Surrogate-model predictions

According to surrogate r²SCAN+rVV10, cubic Mo<sub>3</sub>Ge (111) on a rhombohedral TlBiS<sub>2</sub> (0001) substrate (remark: this method failed a lab check: work of separation) has a work of separation of 1.68 J/m². At the surrogate r²SCAN+rVV10 level, tetragonal XeF<sub>2</sub> (101) on a tetragonal BaO<sub>2</sub> (001) substrate shows a work of separation of 0.41 J/m². At the surrogate r²SCAN+rVV10 level, cubic YPt<sub>3</sub> (100) on a cubic ZnGa<sub>2</sub>O<sub>4</sub> (110) substrate (remark: this method failed a lab check: work of separation) shows a work of separation of 1.85 J/m². According to surrogate r²SCAN+rVV10, hexagonal Ti<sub>2</sub>InN (0001) on an antifluorite K<sub>2</sub>Te (111) substrate (remark: this method failed a lab check: work of separation) has a work of separation of 0.67 J/m². At the surrogate r²SCAN+rVV10 level, P4/mmm TaRu(111) on P4/mmm FeNi(001) shows a work of separation of 4.23 J/m². At the surrogate r²SCAN+rVV10 level, tetragonal BaSe<sub>3</sub> (101) on an orthorhombic BiF<sub>3</sub> (100) substrate shows a work of separation of 0.72 J/m². At the surrogate r²SCAN+rVV10 level, orthorhombic TiSi (210) on a rock-salt TbTe (100) substrate shows a work of separation of 1.19 J/m². At the surrogate r²SCAN+rVV10 level, Ibam V6Si5(110) on Fm-3m Rh(111) shows a work of separation of 5.26 J/m².